| Formula | Symmetry | Theory | Elastic constant (C12) [GPa] |
|---|---|---|---|
| Ir5ZnAl4 | P4/mmm | ML-DFT-r2SCAN | 162 |